- K2SnPH [P21/m]: ML-DFT-HSE06 predicted E_g 1.41 eV
- CuSbS3 [R-3], Mg on Cu's site: ML-DFT-HSE06 (remark: further charges may be stable) (+1/0) CTL above the VBM 0.82 eV
- Fm-3m Ca(100)/C2/c Ba2ZnO3(001) interface: ML-r²SCAN+rVV10 (remark: this method failed a lab check) work of separation per unit area 0.98 J/m^2
- Au(111) coating on NbB(010): ML-r²SCAN+rVV10 (remark: this method failed a lab check) interface separation energy 3.63 J/m^2
- LiInI4 [P21/c]: ML-r²SCAN+rVV10 conduction-band effective mass 1.19 m_e
- Sr6PN [C2/m, #12]: ML-DFT (LDA) ΔE_f -0.57 eV per atom
- Mg3Cr2Cd4S10 [C2/m, #12]: ML-r²SCAN+rVV10 (remark: without LO-TO splitting) highest-frequency Γ mode without LO–TO splitting 368 1/cm
- (01-12)-oriented Ca2Zr3ScNi18 surface [R-3m, #166]: ML-DFT-r2SCAN surface energy γ 1.96 J/m^2
- Ti(0001) on ZnWO4(010) (wolframite structure): ML-r²SCAN+rVV10 (remark: this method failed a lab check) interface separation energy 3.15 J/m^2
- RuMo on an amorphous SiO2 substrate: ML-DFT-r2SCAN (remark: a learned potential made the glass) unrelaxed W_sep 1.39 J/m^2
- Cr3Si contact on AlGaN2(10-10): ML-DFT-r2SCAN γ_int 2.70 J/m^2
- I4/mmm WSi2(110) on Pbca ZnAs(010), fit 2: ML-r²SCAN+rVV10 with HSE06 band edges (remark: this method failed a lab check) electron barrier height 0.74 eV
- K7RbNa4Sb4O16 [P-1, #2]: ML-DFT-r2SCAN ε_inf 2.71
- La3Al4Si6 [P-3m1, #164]: ML-DFT-r2SCAN shear modulus G 41.5 GPa
- FeAl [P4/mmm], (001) surface: ML-DFT-r2SCAN surface energy γ 2.26 J/m^2
- CdRhF6 [R-3, #148]: ML-PBEsol+U ε_inf 3.14